## AlSe$_{2}$ (space group I4/mcm, tetragonal)
ML-r2SCAN+rVV10 results
shear modulus: 17 GPa

## Hg0.5Mg0.5S/In0.3125Al0.1875Ga0.5P on AlAs0.8125Sb0.1875(001)
ML-HSE06 + spin-orbit coupling results
remark: this method failed a lab check
hole barrier from the first layer into the second: -0.9 eV